Output of a DFT surrogate for known or invented materials (not calculations):

ML-r²SCAN run on (103)-oriented NSr4Te2 surface (#139) finished: work function = 2.5 eV